Surrogate-model predictions

Formula & Method & Remark & Work of separation [J/m²] \\
\hline
AlB2-type YSi$_2$(10$\bar{1}$1)/orthorhombic Ca$_3$VN$_3$(001) & surrogate r2SCAN+rVV10 & this method failed a lab check: work of separation & 1.42 \\
L12 ThRh$_3$(100)/orthorhombic SrZrO$_3$(010) & surrogate r2SCAN+rVV10 & this method failed a lab check: work of separation & 2.42 \\
rutile IrO$_2$(100)/trigonal BaMg$_2$P$_2$(0001) & surrogate r2SCAN+rVV10 & this method failed a lab check: work of separation & 1.7 \\
P63/mmc SrAgP(0001) on Fm-3m CaF2(111) & surrogate r2SCAN+rVV10 & - & 0.55 \\
bcc V(100)/anti-ThCr2Si2-type Gd$_2$BiO$_2$(103) & surrogate r2SCAN+rVV10 & - & 2.5 \\
Pm-3m TbZn(110) on P2/c ZnWO4(010) & surrogate r2SCAN+rVV10 & this method failed a lab check: work of separation & 1.99 \\
orthorhombic YGe$_3$(001)/cubic NiMnSb(111) & surrogate r2SCAN+rVV10 & - & 2.65 \\
cubic K2PtCl6(110)/cubic AlAs(110) interface & surrogate r2SCAN+rVV10 & - & 0.51 \\
Pm-3m MgPd(100) on I-4 ZnIn2Se4(001) & surrogate r2SCAN+rVV10 & this method failed a lab check: work of separation & 1.68 \\
RuAl(110)/Ni$_2$Si(210) & surrogate r2SCAN+rVV10 & this method has passed no lab check, and failed one on pairs that react & 4.13 \\
trigonal HfSe$_2$(0001)/orthorhombic BaH$_2$(100) & surrogate r2SCAN+rVV10 & - & 0.41 \\
CsCl-type PrCd(100)/orthorhombic ScSi(001) & surrogate r2SCAN+rVV10 & - & 1.87 \\